Approximate values: calculated results with some random noise added.

As for In migration by the vacancy mechanism in Ti (P63/mmc, hcp, on Ti's site, paired with a vacancy of Ti), the formation energy of a vacancy with approximate r²SCAN comes out at 2.42 eV.
In the case of Zr migration by the vacancy mechanism in Ni (Fm-3m, fcc, on Ni's site, paired with a vacancy of Ni), the formation energy of a vacancy from approximate r²SCAN is 1.40 eV.
With the approximate r²SCAN functional, the formation energy of a vacancy for V(W)-mediated In(W) diffusion in bcc wolfram works out to about 3.70 eV.
Applied to V(Ti)-mediated Pt(Ti) diffusion in hcp titanium, approximate r²SCAN gives the formation energy of a vacancy as 2.08 eV.
We report the approximate r²SCAN formation energy of a vacancy for V(Ag)-mediated Re(Ag) diffusion in fcc metallic silver (remark: The lowest form has the vacancy as far from the guest as the definition allows, so they may repel, and be kept together only by the definition) as about 0.46 eV.
Approximate r²SCAN formation energy of a vacancy for V(Al)-mediated Re(Al) diffusion in fcc aluminium (remark: The lowest form has the vacancy as far from the guest as the definition allows, so they may repel, and be kept together only by the definition): 0.68 eV.
For V(W)-mediated Cr(W) diffusion in bcc wolfram (remark: The final single points moved r2SCAN's barrier by +0.25 eV, so it depends on the k-points, or on which electronic state a run finds), we find the approximate r²SCAN formation energy of a vacancy to be about 4.1 eV.
The approximate r²SCAN formation energy of a vacancy for V(Pt)-mediated Mg(Pt) diffusion in fcc platinum is about 0.4 eV.
Approximate r²SCAN formation energy of a vacancy for Co migration by the vacancy mechanism in Au (Fm-3m, fcc, on Au's site, paired with a vacancy of Au): 0.8 eV.
In approximate r²SCAN, the formation energy of a vacancy associated with Pt migration by the vacancy mechanism in Ru (P63/mmc, hcp, on Ru's site, paired with a vacancy of Ru) is 2.90 eV.
This section concerns Pd migration by the vacancy mechanism in Al (Fm-3m, fcc, on Al's site, paired with a vacancy of Al), whose formation energy of a vacancy in approximate r²SCAN is about 1.0 eV.
In approximate r²SCAN, the formation energy of a vacancy associated with V(Ta)-mediated W(Ta) diffusion in bcc elemental tantalum is 3.1 eV.
The approximate r²SCAN prediction for the formation energy of a vacancy of In migration by the vacancy mechanism in Ta (Im-3m, bcc, on Ta's site, paired with a vacancy of Ta) is 2.64 eV.
Approximate r²SCAN | Mo migration by the vacancy mechanism in Ta (Im-3m, bcc, on Ta's site, paired with a vacancy of Ta) | formation energy of a vacancy | 3.1 eV
The approximate r²SCAN result for the formation energy of a vacancy of V(Nb)-mediated Co(Nb) diffusion in bcc columbium is about 2.60 eV.
